Surrogate-model predictions (not simulated directly)

rhombohedral Ca2SbAt (11-23) surface in R-3m, from the bulk band edges | ML-r²SCAN | ionization energy: 4.1 eV
hexagonal ordered Rb2.5Na0.5As (11-24) surface in P63/mmc, from the bulk band edges | ML-HSE | ionization energy: 2.2 eV